Values estimated by a neural network for known or invented materials (not simulated directly)

[ML-r2SCAN+rVV10] P63/mmc Co(0001) on Pnma InSbS3(001) (remark: this method failed a lab check): W_sep = 1.43 J/m^2
[ML-r2SCAN+rVV10] P63/mmc PtSn(10-10) on Pmn21 Cu2MgSiS4(010) (remark: this method failed a lab check): W_sep = 0.57 J/m^2